Estimates, from a fitted model

Bear in mind that In2PtO4 (Fd-3m) has an ML-estimated band gap of 2.08 eV.
Bear in mind that ordered Ba<sub>0.8</sub>Ca<sub>0.2</sub>Se has an ML-estimated band gap of 2.66 eV.